Estimates, from a fitted model

Columns: ML-estimated bandgap [electron-volts]; ML-estimated bulk modulus [GPa]; ML-estimated enthalpy of formation [eV atom⁻¹]; ML-estimated Young modulus [GPa]; ML-estimated Debye temperature [kelvins]
AgSn0.6Hg1.4SbO4 (No. 55): 2.26 56 -1.03 59 210
VAlMo2O8: 1.30 100 -2.40 149 520
KSc(BrO3)4: 5.01 23.5 -0.66 36.4 250
Mg0.6Sr0.4S: 4.34 62 -2.03 99 400
CsSbS1.8Se0.2: 2.11 16.4 -0.81 21.2 140
YCrS3: 1.04 93 -1.62 115 380
ScCuPdS3: 1.01 85 -1.11 79 280
PNb(SeO4)2: 3.63 37.3 -1.82 78 350